C₈H₈ClNO₆ [P1̄] / ML-r2SCAN+rVV10 / electron effective mass m*: 5.8 mₑ
SrMgPF [P4/nmm] / ML-r²SCAN / electron effective mass m*: 0.43 mₑ